Task: estimate the ML-r2SCAN result for Nb5TaW4 (P4/mmm).
Answer: elastic constant (C66) 49 GPa

Task: estimate the ML-r2SCAN result for AlGa3La2Ni4 (P-4m2).
Answer: elastic constant (C66) 3 GPa

Q: What does ML-r2SCAN give for BaNiSc2 (Pmmn)?
A: The elastic constant (C66) is 17 GPa.

Task: estimate the ML-r2SCAN result for CoGa2Ti (P4/mmm).
Answer: elastic constant (C66) 88 GPa

Task: estimate the ML-r2SCAN result for FeOsGe (Pnma).
Answer: elastic constant (C66) 94 GPa

Q: What does ML-r2SCAN give for Ga21In16Ni4Sr14Tb11 (Pccm)?
A: The elastic constant (C66) is 43 GPa.

Q: What does ML-r2SCAN give for Ni3RuY4 (Pmm2)?
A: The elastic constant (C66) is 34 GPa.

Task: estimate the ML-r2SCAN result for NbPbY (P4/nmm).
Answer: elastic constant (C66) 74 GPa

Task: estimate the ML-r2SCAN result for Na2Pd5Zn5 (Pmmm).
Answer: elastic constant (C66) 40 GPa

Q: What does ML-r2SCAN give for Ga2Ir5Ti (I4/mmm)?
A: The elastic constant (C66) is 162 GPa.

Task: estimate the ML-r2SCAN result for B2Mg3O6 (C2/m).
Answer: elastic constant (C66) 84 GPa

Task: estimate the ML-r2SCAN result for YNp2Ni2Au2C3 (Pmc21).
Answer: elastic constant (C66) 50 GPa

Task: estimate the ML-r2SCAN result for V5Ru (Cmmm).
Answer: elastic constant (C66) 54 GPa

Q: What does ML-r²SCAN+rVV10 give for C12H14CuN4O4 (Fdd2)?
A: The elastic constant (C66) is 6 GPa.

Task: estimate the ML-r2SCAN result for Cu2MgPt (P4/mmm).
Answer: elastic constant (C66) 89 GPa

Q: What does ML-r2SCAN give for B10BiGe2Sc12Si6Y5 (P4_2/nnm)?
A: The elastic constant (C66) is 90 GPa.

Task: estimate the ML-r2SCAN result for As2SrZn2 (Pnma).
Answer: elastic constant (C66) 37 GPa

Task: estimate the ML-r2SCAN result for CInTb2Y (P4/mmm).
Answer: elastic constant (C66) 68 GPa

Task: estimate the ML-r2SCAN result for AuSc5Al2 (P1).
Answer: elastic constant (C66) 49 GPa

Task: estimate the ML-r²SCAN+rVV10 result for Ba6Cd2MgS9 (C2).
Answer: elastic constant (C66) 25 GPa

Task: estimate the ML-r²SCAN+U result for CaGeNiO4 (P4_122).
Answer: elastic constant (C66) 51 GPa

Task: estimate the ML-r2SCAN result for Cd2O8Pd3 (C2/m).
Answer: elastic constant (C66) 18 GPa

Task: estimate the ML-r2SCAN result for Sc2ZrB6 (I4/mmm).
Answer: elastic constant (C66) 237 GPa

Q: What does ML-r2SCAN give for CuNiV (P2_1/m)?
A: The elastic constant (C66) is 88 GPa.

Q: What does ML-r2SCAN give for Ag4Al21Ir3Mn18Y6 (P-1)?
A: The elastic constant (C66) is 70 GPa.

Task: estimate the ML-r2SCAN result for B5BeNa3O10 (P-1).
Answer: elastic constant (C66) 31 GPa

Q: What does ML-r²SCAN+U give for BiCsFeHN9P2 (P2_1/c)?
A: The elastic constant (C66) is 27 GPa.

Q: What does ML-r2SCAN give for Co3Ir5 (Amm2)?
A: The elastic constant (C66) is 137 GPa.

Q: What does ML-r2SCAN give for Al3Ge3Ni (P4/nmm)?
A: The elastic constant (C66) is 49 GPa.

Task: estimate the ML-r2SCAN result for Mg2O15V8 (C2/c).
Answer: elastic constant (C66) 74 GPa

Q: What does ML-r2SCAN give for La2S6Sn3 (P-42_1m)?
A: The elastic constant (C66) is 33 GPa.

Task: estimate the ML-r2SCAN result for Rh2TiZn (Cmce).
Answer: elastic constant (C66) 78 GPa